Estimated by a model fitted to DFT

wurtzite ZnO (P6$_3$mc, #186), V$_{O}$–Li$_{i}$ center by estimated DFT-HSE06 (remark: shallow levels aren't counted) → charge-state transition level (3+/1+) referenced to the VBM 1.14 eV
sapphire (Al$_2$O$_3$), In$_{Al}$–Li$_{Al}$ center by surrogate DFT-HSE06 (remark: shallow levels aren't counted) → charge-state transition level (1+/0) referenced to the VBM 0.75 eV
HfSiO4 (I41/amd), I on O's site next to La on Hf's site by surrogate DFT-HSE06 (remark: shallow levels aren't counted) → charge-state transition level (0/2−) referenced to the VBM 6.05 eV
bixbyite In$_2$O$_3$ (Ia$\bar{3}$, #206), In$_{O}$–Mn$_{In}$ center by surrogate DFT-HSE06 (remark: shallow levels aren't counted) → charge-state transition level (1+/0) referenced to the VBM 2.23 eV
monoclinic ZrO$_2$, C$_{O}$–Fe$_{i}$ center by surrogate DFT-HSE06 (remark: shallow levels aren't counted) → charge-state transition level (1−/2−) referenced to the VBM 4.4 eV
HfO2 (Pca21), As on O's site next to K on Hf's site by ML-predicted DFT-HSE06 (remark: shallow levels aren't counted) → charge-state transition level (4+/2+) referenced to the VBM 1.48 eV
2H-WSe$_2$, Br$_{Se}$–Ti$_{W}$ center by surrogate DFT-HSE06 (remark: shallow levels aren't counted) → charge-state transition level (0/1−) referenced to the VBM 0.26 eV
c-Si, Mg$_{Si}$–Co$_{i}$ center by surrogate DFT-HSE06 (remark: shallow levels aren't counted) → charge-state transition level (1+/0) referenced to the VBM 0.2 eV
CuAu-type In$_{0.5}$Ga$_{0.5}$As, Fe$_{In}$–V$_{In}$ center, alloy with ordered site occupancy by ML-DFT-HSE06 (remark: shallow levels aren't counted) → charge-state transition level (1+/0) referenced to the VBM 0.04 eV
Si$_2$N$_2$O (Cmc2$_1$, #36), La$_{Si}$–W$_{Si}$ center by ML-DFT-HSE06 (remark: shallow levels aren't counted) → charge-state transition level (2−/3−) referenced to the VBM 6.5 eV
monoclinic Ga$_2$O$_3$, Li$_{Ga}$–Cr$_{i}$ center by estimated DFT-HSE06 (remark: shallow levels aren't counted) → charge-state transition level (1+/0) referenced to the VBM 2.16 eV
alpha-quartz SiO2 (P3221), B on Si's site next to Hf on Si's site by surrogate DFT-HSE06 (remark: shallow levels aren't counted) → charge-state transition level (1+/0) referenced to the VBM 0.33 eV